| compound | method | remark | result |
|---|---|---|---|
| In0.375Al0.625As0.5P0.5/GaAs1−xPx (x = 0.0625) heterojunction on a (001) GaAs substrate | ML-HSE06+SOC | this method failed a lab check | band offset CBM(GaAs0.9375P0.0625) − CBM(In0.375Al0.625As0.5P0.5) -0.14 eV |
| InxGa1−xAs (x = 0.75)/Al0.8125Ga0.1875As0.375Sb0.625 heterojunction on a (001) In0.5Ga0.5As substrate | ML-HSE06+SOC | this method failed a lab check | band offset CBM(Al0.8125Ga0.1875As0.375Sb0.625) − CBM(In0.75Ga0.25As) 1.06 eV |
| GaAs0.75P0.25/ZnSe0.8125Te0.1875 on GaAs(110) | ML-HSE06+SOC | this method failed a lab check | band offset CBM(ZnSe0.8125Te0.1875) − CBM(GaAs0.75P0.25) 0.07 eV |
| AlxGa1−xAs (x = 0.5625)/ZnxMg1−xSe (x = 0.4375) heterojunction on a (001) InAs substrate | ML-HSE06+SOC | this method failed a lab check | band offset CBM(Zn0.4375Mg0.5625Se) − CBM(Al0.5625Ga0.4375As) 0.13 eV |
| ZnS1−xTex (x = 0.625)/In0.375Al0.625As0.6875P0.3125 heterojunction on a (001) InP substrate | ML-HSE06+SOC | this method failed a lab check | band offset CBM(In0.375Al0.625As0.6875P0.3125) − CBM(ZnS0.375Te0.625) -0.05 eV |
| AlxGa1−xAs (x = 0.375)/InxAl1−xP (x = 0.375) heterojunction on a (001) GaAs substrate | ML-HSE06+SOC | this method failed a lab check | band offset CBM(In0.375Al0.625P) − CBM(Al0.375Ga0.625As) -0.28 eV |
| InP/AlSb heterojunction on a (001) InP substrate | ML-HSE06+SOC | this method failed a lab check | band offset CBM(AlSb) − CBM(InP) 0.58 eV |
| In0.3125Ga0.6875As0.3125Sb0.6875/InP heterojunction on a (001) Zn0.375Cd0.625Se substrate | ML-HSE06+SOC | this method failed a lab check | band offset CBM(InP) − CBM(In0.3125Ga0.6875As0.3125Sb0.6875) -0.13 eV |
| Si0.65625Ge0.34375/Si0.71875Ge0.28125 on In0.018Ga0.982As(110) | ML-HSE06+SOC | this method failed a lab check | band offset CBM(Si0.71875Ge0.28125) − CBM(Si0.65625Ge0.34375) -0.03 eV |
| InxAl1−xAs (x = 0.4375)/InxGa1−xAs (x = 0.5) heterojunction on a (001) InAs0.0625P0.9375 substrate | ML-HSE06+SOC | this method failed a lab check | band offset CBM(In0.5Ga0.5As) − CBM(In0.4375Al0.5625As) -0.59 eV |
| HgxMg1−xSe (x = 0.0625)/Zn0.75Cd0.25S0.375Te0.625 heterojunction on a (001) InP substrate | ML-HSE06+SOC | this method failed a lab check | band offset CBM(Zn0.75Cd0.25S0.375Te0.625) − CBM(Hg0.0625Mg0.9375Se) -0.09 eV |
| In0.6875Ga0.3125As/In0.8125Al0.1875As on InAs(001) | ML-HSE06+SOC | this method failed a lab check | band offset CBM(In0.8125Al0.1875As) − CBM(In0.6875Ga0.3125As) 0.23 eV |
| Al0.3125Ga0.6875As0.4375P0.5625/In0.375Al0.625As0.125P0.875 heterojunction on a (001) GaAs substrate | ML-HSE06+SOC | this method failed a lab check | band offset CBM(In0.375Al0.625As0.125P0.875) − CBM(Al0.3125Ga0.6875As0.4375P0.5625) -0.10 eV |
| Si0.84375Ge0.0625Sn0.09375/Si1−xGex (x = 0.90625) heterojunction on a (001) Ge0.9Sn0.1 substrate | ML-HSE06+SOC | this method failed a lab check | band offset CBM(Si0.09375Ge0.90625) − CBM(Si0.84375Ge0.0625Sn0.09375) 0.48 eV |
| AlxGa1−xAs (x = 0.5)/InxGa1−xSb (x = 0.1875) heterojunction on a (001) Ge substrate | ML-HSE06+SOC | this method failed a lab check | band offset CBM(In0.1875Ga0.8125Sb) − CBM(Al0.5Ga0.5As) -0.23 eV |
| InxAl1−xAs (x = 0.8125)/InxGa1−xSb (x = 0.125) heterojunction on a (001) InP substrate | ML-HSE06+SOC | this method failed a lab check | band offset CBM(In0.125Ga0.875Sb) − CBM(In0.8125Al0.1875As) 0.68 eV |
| InxAl1−xAs (x = 0.9375)/InxGa1−xAs (x = 0.8125) heterojunction on a (001) In0.25Al0.75Sb substrate | ML-HSE06+SOC | this method failed a lab check | band offset CBM(In0.8125Ga0.1875As) − CBM(In0.9375Al0.0625As) -0.07 eV |
| AlxGa1−xSb (x = 0.625)/AlxGa1−xSb (x = 0.4375) heterojunction on a (001) In0.25Al0.75Sb substrate | ML-HSE06+SOC | this method failed a lab check | band offset CBM(Al0.4375Ga0.5625Sb) − CBM(Al0.625Ga0.375Sb) -0.15 eV |
| In0.1875Al0.75Ga0.0625As/GaAs1−xSbx (x = 0.375) heterojunction on a (110) GaAs substrate | ML-HSE06+SOC | this method failed a lab check | band offset CBM(GaAs0.625Sb0.375) − CBM(In0.1875Al0.75Ga0.0625As) 0.00 eV |
| InxGa1−xAs (x = 0.875)/In0.125Al0.875As0.4375Sb0.5625 heterojunction on a (110) In0.625Ga0.375As substrate | ML-HSE06+SOC | this method failed a lab check | band offset CBM(In0.125Al0.875As0.4375Sb0.5625) − CBM(In0.875Ga0.125As) 1.01 eV |
| Al0.625Ga0.375As0.375P0.625/Cd0.375Mg0.625S on GaAs(001) | ML-HSE06+SOC | this method failed a lab check | band offset CBM(Cd0.375Mg0.625S) − CBM(Al0.625Ga0.375As0.375P0.625) -0.15 eV |
| InxGa1−xAs (x = 0.6875)/AlxGa1−xSb (x = 0.1875) heterojunction on a (110) InAs0.6875Sb0.3125 substrate | ML-HSE06+SOC | this method failed a lab check | band offset CBM(Al0.1875Ga0.8125Sb) − CBM(In0.6875Ga0.3125As) 1.12 eV |
| In0.1875Ga0.8125As0.5625P0.4375/AlAs1−xPx (x = 0.5) heterojunction on a (001) GaAs substrate | ML-HSE06+SOC | this method failed a lab check | band offset CBM(AlAs0.5P0.5) − CBM(In0.1875Ga0.8125As0.5625P0.4375) -0.18 eV |
| Al0.3125Ga0.6875As/AlAs0.5625P0.4375 on In0.625Al0.375As(001) | ML-HSE06+SOC | this method failed a lab check | band offset CBM(AlAs0.5625P0.4375) − CBM(Al0.3125Ga0.6875As) -0.04 eV |